Machine-learning estimates, not calculations

Formula, Theory, Remark, Ideal work of separation [J/m^2]
Fm-3m Rh(100) on I4/mmm Rb2CaH4(001), estimated r²SCAN+rVV10, this method failed a lab check: work of separation, 1.2
Ti3InN(100)/PrOI(001) stack, estimated r²SCAN+rVV10, this method failed a lab check: work of separation, 0.6
SrMg2As2(0001)/Pb2OClF(111) stack, estimated r²SCAN+rVV10, -, 0.9
Sr3Ti2O7(001)/Ag2ZnSnS4(110) stack, estimated r²SCAN+rVV10, -, 0.5
Sr4As2O(001)/K2UO4(001) stack, estimated r²SCAN+rVV10, -, 0.5
YOF(0001)/Cu3PSe4(010) stack, estimated r²SCAN+rVV10, -, 0.3
Fm-3m Ag(100) on Pm-3m TiRe(110), estimated r²SCAN+rVV10, -, 3.3
Au(100)/ZnRh2O4(110) stack, estimated r²SCAN+rVV10, this method failed a lab check: work of separation, 1.9
HfS3(001)/IrF3(01-12) stack, estimated r²SCAN+rVV10, -, 0.6
FePt(001)/MgIn2S4(100) stack, estimated r²SCAN+rVV10, this method failed a lab check: work of separation, 2.1
CuAlTe2(001)/RbMnF3(100) stack, estimated r²SCAN+rVV10, -, 0.5
NbSb2(20-1)/Mo3Te4(10-11) stack, estimated r²SCAN+rVV10, -, 0.7
Pm-3m LaPb3(110) on Pnma Sr3SiO(010), estimated r²SCAN+rVV10, this method failed a lab check: work of separation, 1.4
ZrS2(0001)/KF(100) stack, estimated r²SCAN+rVV10, -, 0.2
Ta2Se(001)/FeCo(110) stack, estimated r²SCAN+rVV10, -, 1.3
Mo2B(001)/Ta2GaC(0001) stack, estimated r²SCAN+rVV10, -, 5.5
Hf(0001) deposited on RuB2(110), estimated r²SCAN+rVV10, "this method has passed no lab check, and failed one on pairs that react", 5.4
Fd-3m Ge(100) on Pnnm FeP2(101), estimated r²SCAN+rVV10, -, 2.2
Pm-3m Sr3SnO(110) on Im-3m Ir3Ge7(110), estimated r²SCAN+rVV10, -, 1.7
ThNi2(10-10)/BaTe(100) stack, estimated r²SCAN+rVV10, this method failed a lab check: work of separation, 1.2
CoGa(111)/In2Se3(10-10) stack, estimated r²SCAN+rVV10, this method failed a lab check: work of separation, 2
PdCoO2(01-12)/TaN(11-20) [P-62m] stack, estimated r²SCAN+rVV10, -, 2.4
I-42d MgSiAs2(101) on I-42m Cu2ZnSiTe4(001), estimated r²SCAN+rVV10, -, 0.7
orthorhombic CsPbBr3(010)/LaOF(001) stack, estimated r²SCAN+rVV10, -, 0.7
Zr5Te6(10-11)/Cs(100) stack, estimated r²SCAN+rVV10, -, 0.7
Pm-3m ScAl3(110) on I-42d CuAlSe2(101), estimated r²SCAN+rVV10, this method failed a lab check: work of separation, 1.5
Rh(100)/CoGe(100) stack, estimated r²SCAN+rVV10, -, 4
Cr3Si(110)/SiC(110) [F-43m] stack, estimated r²SCAN+rVV10, this method failed a lab check: work of separation, 4.6
Rh(001) on TiSi2(010) (C49 structure), estimated r²SCAN+rVV10, "this method has passed no lab check, and failed one on pairs that react", 5.4
CrB(021)/TbPO4(110) stack, estimated r²SCAN+rVV10, this method failed a lab check: work of separation, 1.7
LaSe(100)/V2B3(010) stack, estimated r²SCAN+rVV10, -, 2
CuPd(110) on YB2(10−11) (aluminium diboride structure), estimated r²SCAN+rVV10, "this method has passed no lab check, and failed one on pairs that react", 3.3